ML estimates (not first-principles results):

Formula, Space group, System, Method, Remark, Result
Sn4ZnCa23O32, "Amm2, orthorhombic", -, ML-r2SCANh, -, estimated bandgap 4.37 eV
"AgTaO3/Sr0.5Pb0.5TiO3, strained to LaAl0.75Ga0.25O3 (001)", -, -, an ML model of a dielectric-dependent hybrid + SOC, this method failed a lab check, band offset VBM(AgTaO3) − VBM(Sr0.5Pb0.5TiO3) -0.53 eV
Hf-terminated SrHfO3(101) with an Y(0001) overlayer, -, -, ML-r2SCAN+rVV10, this method failed a lab check, interfacial cleavage energy 1.88 J/m^2
NbCu2, P-3m1, (10-10) surface, ML-r²SCAN, -, E_vac − EF 4.52 eV
In0.6875Ga0.3125As/Hg0.625Zn0.375S0.75Te0.25 on InP(001), -, -, ML-HSE06 + SOC, this method failed a lab check, band offset CBM(Hg0.625Zn0.375S0.75Te0.25) − CBM(In0.6875Ga0.3125As) -0.17 eV
Hf4LaN5, "I4/m, tetragonal", -, ML-r²SCAN, -, bulk modulus 240 GPa
AlSrTlF6, "C2, monoclinic", -, ML-r2SCAN+U, -, estimated bandgap 5.62 eV
Mg7Ge9O24, "P2, monoclinic", -, ML-r2SCANh, -, estimated bandgap 2.72 eV
CePdAl, P-62m, (21-31) surface, ML-r²SCAN, -, E_vac − EF 3.28 eV
P4Se5(1 0 1) slab, "Pna21, orthorhombic", -, ML-r2SCAN+D4, -, E_surf 0.15 J/m^2
P-3m1 HfTe2(0001) on Fddd RuGa2(010), -, -, ML-r2SCAN+rVV10 with HSE06 band edges, this method failed a lab check, n-type SBH 0.79 eV
Cs2FeCuTeS4, Fmm2, -, ML-r2SCAN+rVV10, -, estimated bandgap 0.64 eV
"melt-quenched amorphous Si-Al-O-N (cation ratio Si:Al = 92:8, N/(N+O) = 0.16)", -, -, ML-r2SCAN with HSE06's shift, a learned potential made the glass; this method failed a lab check, estimated optical band gap (Tauc) 6.12 eV
PdK2CsF5, "P4/mbm, tetragonal", -, ML-r²SCAN, -, high-frequency dielectric constant 2.35
Cu2Sc2SiSe6, "C2/c, monoclinic", Co incorporated on the Cu sublattice, ML-r2SCAN+rVV10 with HSE06 band edges, further charges may be stable, (+/0) defect level above the top of the valence band 0.71 eV
Ca5Si3 on AlN(000-1), -, -, ML-r2SCAN with HSE06 band edges, this method failed a lab check, n-type SBH 2.92 eV
melt-quenched amorphous InGaSiOx (In:Ga:Si = 83:9:8), -, -, ML-r2SCAN+rVV10, a learned potential made the glass, density 6.42 g/cc
SnYKSe3, "P21/m, monoclinic", -, ML-r2SCAN+rVV10, -, electron effective mass m* 0.45 m_0
"In0.5Ga0.5As0.9375Sb0.0625/In0.125Al0.625Ga0.25As0.1875Sb0.8125, strained to AlSb (001)", -, -, ML-HSE06 + SOC, this method failed a lab check, band offset CBM(In0.125Al0.625Ga0.25As0.1875Sb0.8125) − CBM(In0.5Ga0.5As0.9375Sb0.0625) 1.23 eV
Rb2CS3, C2/c, -, ML-r²SCAN, -, high-frequency dielectric constant ε∞ (r2SCAN) 3.30
Y2ZnGeN4, "I-42m, tetragonal", Ge-on-Y antisite, ML-HSE06, further charges may be stable, (+/0) defect level above the top of the valence band 2.40 eV
BiCeNa2Se4, "P2/m, monoclinic", -, ML-r2SCAN+rVV10, -, electron effective mass m* 0.43 m_0
V2Cr2OF6, "Fd-3m, cubic", -, ML-HSE06, -, estimated bandgap 2.19 eV
Zn8CuCa3, "C2/m, monoclinic", -, ML-r²SCAN, -, bulk modulus 61 GPa
ScNb3S6, P6322, "Nb on Sc's site, in the growth that favours it most", ML-r2SCAN+rVV10 with HSE06 band edges, further charges may be stable, midgap formation energy 0.55 eV
AuYN2, "P3m1, trigonal", -, ML-r2SCAN+rVV10, -, bulk modulus 147 GPa
Al4SeS8(1 0 0) slab, "F-43m, cubic", -, ML-r2SCAN+rVV10, -, ionization potential 5.90 eV
BiSb3O9, "P21/m, monoclinic", Si incorporated on the Sb sublattice, ML-r2SCAN with HSE06 band edges, further charges may be stable, (0/-) defect level above the top of the valence band 1.10 eV
"melt-quenched amorphous Ge–Si–As–S (13 at.% Ge, 22 at.% Si, 10 at.% As and 55 at.% S)", -, -, an ML model of a learned potential, -, density 2.29 g/cc
ordered W0.5Mo0.5Au2, "P4/mmm, tetragonal", -, ML-r²SCAN, -, bulk modulus 189 GPa
amorphous SiO2–HfO2 dielectric stack incorporating a layer of Sm–Ce–O with cation fractions of 75% Sm and 25% Ce, -, -, ML-r²SCAN, a learned potential made the glass; this method failed a lab check; the HfO2 is largely crystalline, ΔVt -0.492 V
"melt-quenched amorphous Ge–Te–Se–S (4 at.% Ge, 49 at.% Te, 3 at.% Se and 44 at.% S)", -, -, ML-r2SCAN with HSE06's shift, a learned potential made the glass; this method failed a lab check, estimated optical band gap (Tauc) 0.75 eV